## La3Mo4O16F (space group P-1), interstitial H
ML-HSE06 hybrid DFT results
remark: further charges may be stable
transition level ε(0/-1) measured from the VBM: 4.67 eV

## C2H8BiGeNS4 (space group P21), N vacancy
ML-HSE06 hybrid DFT results
remark: further charges may be stable
transition level ε(0/-1) measured from the VBM: 1.69 eV

## GeCoF4 (space group Pmn21)
ML-HSE06 hybrid DFT results
high-frequency dielectric constant ε<sub>∞</sub>: 2.59

## CaTiO<sub>3</sub>/KNb<sub>0.75</sub>Ta<sub>0.25</sub>O<sub>3</sub> interface, coherently strained to (001)-oriented LaGaO<sub>3</sub>
an ML model of a dielectric-dependent hybrid + SOC results
remark: this method failed a lab check
conduction band offset (KTa<sub>0.25</sub>Nb<sub>0.75</sub>O<sub>3</sub> relative to CaTiO<sub>3</sub>): -0.86 eV

## Fm-3m NbN(100) on Pnma BiF3(010)
ML-r²SCAN+rVV10 with HSE06 band edges results
remark: this method failed a lab check
electron injection barrier: 1.00 eV

## P6<sub>3</sub>/mmc InGaO<sub>3</sub>(11-20) on a R-3m Bi(0001) substrate, fit 2
ML-r²SCAN+rVV10 results
remark: this method failed a lab check
W<sub>sep</sub>: 0.64 J/m^2

## Co<sub>3</sub>Si<sub>4</sub> (space group C2/m)
ML-DFT (PBEsol) results
formation energy from the elements: -0.48 eV/atom

## Cu<sub>3</sub>Zr<sub>8</sub>MgN<sub>12</sub> (space group Immm)
ML-r2SCAN meta-GGA results
shear modulus G: 118 GPa

## amorphous Co<sub>61</sub>Hf<sub>23</sub>Ni<sub>16</sub>
ML-r2SCAN meta-GGA results
remark: a learned potential made the glass
energy of formation: -0.11 eV/atom

## CoFe<sub>4</sub>V (space group P4/mmm)
ML-PBEsol + SOC results
room-temperature resistivity: 13.4 μΩ·cm

## GaLaO<sub>3</sub> (space group R-3c), substitutional Ni impurity at the Ga site (NiGa), growth conditions giving the lowest defect formation energy
ML-r²SCAN with HSE06 band edges results
remark: further charges may be stable
formation energy for E<sub>F</sub> in the middle of the band gap: -0.24 eV

## KUSiO<sub>6</sub>H (space group Pnma)
ML-r2SCAN meta-GGA results
ε<sub>s</sub>: 7.8

## TiFe<sub>2</sub>O<sub>5</sub> (space group Cmc2<sub>1</sub>), (100) surface, from the bulk band edges
ML-HSE06 hybrid DFT results
ionization potential: 7.24 eV

## P-42<sub>1</sub>m BaS<sub>3</sub>(100) on a Cmcm CrB(010) substrate
ML-r²SCAN+rVV10 results
remark: this method failed a lab check
W<sub>sep</sub>: 3.02 J/m^2

## In<sub>2</sub>Sr (space group Cmcm)
ML-r2SCAN meta-GGA results
α<sub>V</sub>/3 at 300 K: 18.9 ×10⁻⁶ K⁻¹

## stack with a mixed oxide of beryllium (50%) and tungsten (50%) between amorphous SiO<sub>2</sub> and amorphous HfO<sub>2</sub>
ML-r2SCAN meta-GGA results
remark: a learned potential made the glass; this method failed a lab check; the HfO2 is largely crystalline
ΔV<sub>th</sub>: 0.010 V